{"formula": "scandium gallium nickel boride ScGa4NiB8", "sg": "P4/nmm", "xc": "ML-r²SCAN", "shear modulus [GPa]": 84}
{"formula": "Sr2Pd6Si", "sg": "R-3m", "xc": "ML-r²SCAN", "shear modulus [GPa]": 33.1}
{"formula": "Ag4Al5", "sg": "P-1", "xc": "ML-r²SCAN", "shear modulus [GPa]": 35.8}
{"formula": "ordered Sr2.5Ca2.5SN2O", "sg": "Pna2_1", "xc": "ML-r²SCAN", "shear modulus [GPa]": 41.1}
{"formula": "PaPu2Na2Cs9Se8", "sg": "Pmc2_1", "xc": "ML-r2SCAN+rVV10", "shear modulus [GPa]": 8.1}
{"formula": "Sr3Se2O6Cl2", "sg": "C2/c", "xc": "ML-r²SCAN", "shear modulus [GPa]": 20.2}
{"formula": "hafnium molybdenum carbide Hf3MoC4", "sg": "R-3m", "xc": "ML-r²SCAN", "shear modulus [GPa]": 202}
{"formula": "Sr2ScNi2", "sg": "C2/m", "xc": "ML-r²SCAN", "shear modulus [GPa]": 14.9}
{"formula": "BaSi4O9", "sg": "P321", "xc": "ML-r²SCAN", "shear modulus [GPa]": 77}
{"formula": "ordered LiCd0.75Zn2.25InS5", "sg": "P1", "xc": "ML-r2SCAN+rVV10", "shear modulus [GPa]": 23.9}
{"formula": "intermetallic VNbRh2", "sg": "Cmmm", "xc": "ML-r²SCAN", "shear modulus [GPa]": 97}
{"formula": "Cs2Sb4Se7", "sg": "P2_1/m", "xc": "ML-r2SCAN+rVV10", "shear modulus [GPa]": 10.7}
{"formula": "FPd15", "sg": "P-6m2", "xc": "ML-r²SCAN", "shear modulus [GPa]": 38.8}
{"formula": "Ac2FrSbTe2", "sg": "P6_3/mmc", "xc": "ML-r2SCAN+rVV10", "shear modulus [GPa]": 17.8}
{"formula": "magnesium titanium oxide Mg3Ti3O8", "sg": "C2/m", "xc": "ML-r²SCAN", "shear modulus [GPa]": 75}
{"formula": "barium titanium fluoride BaTiF6", "sg": "R-3", "xc": "ML-r²SCAN", "shear modulus [GPa]": 24.4}
{"formula": "MnSi2P4", "sg": "P6_3/mmc", "xc": "ML-r²SCAN", "shear modulus [GPa]": 31.3}
{"formula": "intermetallic Ir3CrAu11Pt", "sg": "Pmm2", "xc": "ML-r²SCAN", "shear modulus [GPa]": 37.2}
{"formula": "lanthanum gold gallium telluride LaAu2GaTe4", "sg": "I222", "xc": "ML-r2SCAN+rVV10", "shear modulus [GPa]": 13.0}
{"formula": "intermetallic NaCdGa24Au9", "sg": "Pmm2", "xc": "ML-r²SCAN", "shear modulus [GPa]": 21.8}
{"formula": "ZnNa2SiSe2S2", "sg": "Fmm2", "xc": "ML-r²SCAN", "shear modulus [GPa]": 14.7}
{"formula": "BiMn4P6O24", "sg": "P-1", "xc": "ML-r2SCAN+U", "shear modulus [GPa]": 56}
{"formula": "Ti2CoAs", "sg": "P21/m", "xc": "ML-r²SCAN", "shear modulus [GPa]": 80}
{"formula": "intermetallic Rh2PdSn4", "sg": "R-3m", "xc": "ML-r²SCAN", "shear modulus [GPa]": 40.7}